Estimated by a model fitted to DFT

Formula  Method  Remark  Result
bcc Li (110)/cubic LiCl (100) interface  ML-r2SCAN+rVV10  this method failed a lab check: work of separation  work of interfacial separation 0.3 J/m2
tetragonal V8N (100)/cubic AuZn (100) interface  ML-r2SCAN+rVV10  -  work of interfacial separation 3.7 J/m2
rutile IrO2 (100)/zinc-blende ZnTe (110) interface  ML-r2SCAN+rVV10  this method failed a lab check: work of separation  work of interfacial separation 1.4 J/m2
hexagonal Co (10-11)/MAX-phase Ti2AlN (0001) interface  ML-r2SCAN+rVV10  -  work of interfacial separation 5.2 J/m2
R-3m PtCoO2(01-12) on Fm-3m LaP(100)  ML-r2SCAN+rVV10  this method failed a lab check: work of separation  work of interfacial separation 1.7 J/m2
rhombohedral ScCl3 (0001)/orthorhombic Au2O3 (100) interface  ML-r2SCAN+rVV10  -  work of interfacial separation 0.3 J/m2
Sn (100) deposited on LiGaO2 (100) (β-NaFeO2 structure)  ML-r2SCAN+rVV10  this method failed a lab check: a work of adhesion's change between two substrates  work of separation (WoS) 1.2 J/m2
P63/mmc Ti2GaC(0001) on C2/m ZnV2O6(10-1)  ML-r2SCAN+rVV10  this method failed a lab check: work of separation  work of interfacial separation 4.4 J/m2
cubic Ti2C (100)/α-MoB (001) interface  ML-r2SCAN+rVV10  -  work of interfacial separation 4.8 J/m2
cubic LaNi2 (100)/orthorhombic Y3TaO7 (010) interface  ML-r2SCAN+rVV10  this method failed a lab check: work of separation  work of interfacial separation 2.2 J/m2
Ce(001) on Al2SiO5(001) (andalusite structure)  ML-r2SCAN+rVV10  this method failed a lab check: a work of adhesion's change between two substrates  work of separation (WoS) 2.1 J/m2
Pm-3m SrHg(110) on P6/mmm YB2(11-20)  ML-r2SCAN+rVV10  -  work of interfacial separation 2.1 J/m2
TiAl(101) on Ta2O5(100) (B-type pentoxide structure)  ML-r2SCAN+rVV10  this method failed a lab check: a work of adhesion's change between two substrates  work of separation (WoS) 1.7 J/m2
P3121 GeO2(10-11) on Fm-3m Cs2ZrCl6(100)  ML-r2SCAN+rVV10  -  work of interfacial separation 0.3 J/m2
rutile RuO2 (100)/perovskite CaSnO3 (100) interface  ML-r2SCAN+rVV10  this method failed a lab check: work of separation  work of interfacial separation 2.2 J/m2
trigonal La2O3 (0001)/wurtzite-stannite Cu2MgSiSe4 (010) interface  ML-r2SCAN+rVV10  -  work of interfacial separation 0.7 J/m2
P63/mcm Ti5Si3(10-10) on P63mc CdS(11-20)  ML-r2SCAN+rVV10  this method failed a lab check: work of separation  work of interfacial separation 2.3 J/m2
C15 MgCu2 (100)/anti-Ruddlesden-Popper Ca4P2O (001) interface  ML-r2SCAN+rVV10  this method failed a lab check: work of separation  work of interfacial separation 1.4 J/m2
orthorhombic PtSi (101)/cubic Na2S (111) interface  ML-r2SCAN+rVV10  this method failed a lab check: work of separation  work of interfacial separation 0.7 J/m2
rhombohedral MnTiO3 (10-14)/cubic ZrO2 (110) interface  ML-r2SCAN+rVV10  -  work of interfacial separation 1.7 J/m2
tetragonal Hf2Ge (101)/413 MAX phase AlTi4N3 (0001) interface  ML-r2SCAN+rVV10  -  work of interfacial separation 3.8 J/m2
Fm-3m Cs2TeBr6(111) on Fm-3m K2PdCl6(111)  ML-r2SCAN+rVV10  -  work of interfacial separation 0.2 J/m2
V (110) deposited on LaAlO3 (10−14) (rhombohedral perovskite structure)  ML-r2SCAN+rVV10  this method failed a lab check: a work of adhesion's change between two substrates  work of separation (WoS) 2.4 J/m2
Co (0001) deposited on Mo-ended Mo3Si (001) (A15 structure)  ML-r2SCAN+rVV10  this method has passed no lab check, and failed one on pairs that react  work of separation (WoS) 3.9 J/m2
rhombohedral PtTe (0001)/rock-salt LiF (100) interface  ML-r2SCAN+rVV10  this method failed a lab check: work of separation  work of interfacial separation 0.2 J/m2
P213 CoSi(100) on Fm-3m GeTe(110)  ML-r2SCAN+rVV10  this method failed a lab check: work of separation  work of interfacial separation 1.6 J/m2
tetragonal Ba2HfS4 (001)/orthorhombic K2PtS2 (001) interface  ML-r2SCAN+rVV10  -  work of interfacial separation 0.4 J/m2
PbFCl-type NdSF (001)/tetragonal ZnGa2Se4 (100) interface  ML-r2SCAN+rVV10  -  work of interfacial separation 0.3 J/m2
cubic PbTiO3 (100)/tetragonal Sm2O2Te (102) interface  ML-r2SCAN+rVV10  -  work of interfacial separation 1.8 J/m2
cubic VN (100)/hexagonal PtSb (10-10) interface  ML-r2SCAN+rVV10  -  work of interfacial separation 0.9 J/m2
orthorhombic Co2Si (001)/monoclinic AlNbO4 (20-1) interface  ML-r2SCAN+rVV10  this method failed a lab check: work of separation  work of interfacial separation 0.7 J/m2
delafossite PtCoO2 (0001)/tetragonal AgYTe2 (101) interface  ML-r2SCAN+rVV10  this method failed a lab check: work of separation  work of interfacial separation 3.1 J/m2